Predictions of a model fitted to DFT for known or invented materials:

compound	space group	theory	estimated bandgap [eV]
Ga$_{2}$Mg$_{5}$Sr	Immm	ML-r2SCAN	0.00